Estimated by a model fitted to DFT

With ML-predicted DFT-r2SCAN, we obtain for migration of the Be_Ge–V_Ge pair in rutile germania (net charge -6) a migration barrier of 2.22 eV.

With surrogate DFT-r2SCAN, we obtain for migration of the W_Si–V_Si pair in 4H-silicon carbide (triply positive) a migration barrier of 4.99 eV.

With ML-estimated DFT-r2SCAN, we obtain for Nb migration by the interstitial mechanism in Y3Al5O12 (Ia-3d) (garnet, charge +3) a migration barrier of 1.44 eV.

With ML-predicted DFT-HSE06, we obtain for interstitial hafnium (Hf_i) diffusion in zinc-blende gallium(III) arsenide (doubly positive) a migration barrier of 1.68 eV.

Calculations on migration of the Cu_Ga–V_Ga pair in zinc-blende gallium antimonide (singly positive) with ML-predicted DFT-r2SCAN yield a migration barrier of 1.42 eV.

With estimated DFT-HSE06, we obtain for migration of the Ta_Be–V_Be pair in wurtzite beryllia (doubly negative) a migration barrier of 2.8 eV.

With ML-predicted DFT-HSE06, we obtain for interstitial scandium (Sc_i) diffusion in ordered zinc-blende In0.5Ga0.5As (triply positive) a migration barrier of 1.3 eV.

Calculations on interstitial tungsten (W_i) diffusion in zinc-blende ZnTe (triply positive) with ML-estimated DFT-r2SCAN yield a migration barrier of 1.39 eV.

With ML-predicted DFT-HSE06, we obtain for interstitial rhenium (Re_i) diffusion in monoclinic hafnia (doubly positive) a migration barrier of 3.35 eV.

With ML-DFT-r2SCAN, we obtain for migration of the Au_Si–V_Si pair in diamond-cubic silicon (singly negative) a migration barrier of 1.37 eV.

Calculations on As migration by the vacancy mechanism in ZrSiO4 (I41/amd) (zircon-type, on O's site, paired with a vacancy of O, charge +3) with ML-predicted DFT-r2SCAN yield a migration barrier of 2.55 eV.

With surrogate DFT-HSE06, we obtain for interstitial arsenic (As_i) diffusion in rock-salt magnesia (net charge 0) a migration barrier of 0.58 eV.

With ML-estimated DFT-HSE06, we obtain for interstitial molybdenum (Mo_i) diffusion in tetragonal STO (doubly positive) a migration barrier of 1.78 eV.

Calculations on interstitial strontium (Sr_i) diffusion in α-quartz silicon dioxide (doubly positive) with ML-DFT-r2SCAN yield a migration barrier of 0.41 eV.

With ML-DFT-HSE06, we obtain for migration of the S_C–V_C pair in diamond-cubic carbon (doubly negative) a migration barrier of 7.67 eV.

Calculations on interstitial sulfur (S_i) diffusion in tetragonal zirconium dioxide (doubly positive) with ML-predicted DFT-r2SCAN yield a migration barrier of 1.27 eV.

With ML-estimated DFT-r2SCAN, we obtain for interstitial arsenic (As_i) diffusion in β-gallium(III) oxide (singly negative) a migration barrier of 0.51 eV.

With ML-DFT-HSE06, we obtain for interstitial phosphorus (P_i) diffusion in cuprite copper(I) oxide (triply positive) a migration barrier of 1.09 eV.

With surrogate DFT-HSE06, we obtain for interstitial chromium (Cr_i) diffusion in zinc-blende ZnSe (net charge 0) a migration barrier of 0.6 eV.

With estimated DFT-r2SCAN, we obtain for migration of the Te_O–V_O pair in θ-aluminum oxide (doubly positive) a migration barrier of 2.95 eV.

Calculations on interstitial antimony (Sb_i) diffusion in anatase titania (triply positive) with estimated DFT-r2SCAN yield a migration barrier of 1.49 eV.

With estimated DFT-r2SCAN, we obtain for Cr migration by the interstitial mechanism in CaF2 (Fm-3m) (fluorite-type, charge +2) a migration barrier of 1.82 eV.

With ML-predicted DFT-r2SCAN, we obtain for Te migration by the interstitial mechanism in AlN (P63mc) (wurtzite, charge -2) a migration barrier of 1.62 eV.

Calculations on interstitial cadmium (Cd_i) diffusion in orthorhombic disilicon dinitride oxide (doubly positive) with ML-predicted DFT-r2SCAN yield a migration barrier of 0.71 eV.